Neural-network predictions for materials that may not exist (not first-principles results).

crystal; space group; theory; remark; result
La₁₂Mg₄AgAu; C2/m; ML-DFT-r2SCAN; -; bulk modulus B 31.5 GPa
interface of Hg₀.₅Mg₀.₅S₀.₅₆₂₅Se₀.₄₃₇₅ with CdS₀.₂₅Se₀.₆₂₅Te₀.₁₂₅ on a (001) Al₀.₀₆₂₅Ga₀.₉₃₇₅Sb substrate; -; ML-HSE06 + SOC; this method failed a lab check; VBM of the first layer relative to the second layer -0.27 eV
TaLu on amorphous ZrO2; -; ML-DFT-r2SCAN; a learned potential made the glass; unrelaxed W_sep 4.31 J/m²
Ag(001) on Ta2C(01−11) (anti-CdI2 structure); -; ML-r2SCAN+rVV10; this method failed a lab check; work of separation (WoS) 2.50 J/m²